monoclinic Zr2Cu3As4Ir2Rh (P2_1/m, No. 11) by ML-r2SCAN → ρλ 26.3 ×10⁻¹⁶ Ω m²
orthorhombic Ti4GaC2 (Pmma, No. 51) by ML-r2SCAN → ρλ 18.5 ×10⁻¹⁶ Ω m²
monoclinic Ga2Pt4Au3 (C2/m, No. 12) by ML-r2SCAN → ρλ 12.9 ×10⁻¹⁶ Ω m²
tetragonal Hf3S2 (I4/mmm, No. 139) by ML-r2SCAN → ρλ 21.7 ×10⁻¹⁶ Ω m²